formula  symmetry  theory  hole effective mass mp* [m_e]
C20H10Cl6O2  P-1  ML-r2SCAN+rVV10  6.3
HfBePN  R-3m  ML-r²SCAN  0.40
CaSnAs2  Pna21  ML-r²SCAN  0.67
Cd(HSO4)2  P21/c  ML-r2SCAN+rVV10  6.6
Rb2Cr(SO4)F3  Pbcn  ML-r2SCAN+U  29.8
Ba2B10O17  P-1  ML-r²SCAN  10.6
PbK2F4  I4/mmm  ML-r2SCAN+rVV10  0.83
CaLaAuTe2S  Cmcm  ML-r2SCAN+rVV10  0.59
Ag2ScSbSe4  P2/m  ML-r²SCAN  0.221
Y2CuO4  Cmce  ML-r²SCAN  0.78
MgAl3SiN5  P21  ML-r2SCAN+rVV10  2.17
AsSb3S6  Cmc21  ML-r2SCAN+rVV10  1.68
ordered Ba0.5Ca0.5F2  Cmc21  ML-r²SCAN  10.5
Sb14H14N4O6  C2/m  ML-r2SCAN+rVV10  0.83
Cs3CrF7  Pbam  ML-r2SCAN+U  18.1
CsY2AgS4  Cmcm  ML-r2SCAN+rVV10  0.90